triclinic ZnSnSb2O6 (P1) / ML-DFT-r2SCAN / maximum clamped-film piezoelectric constant e31,f 2.9 C/m²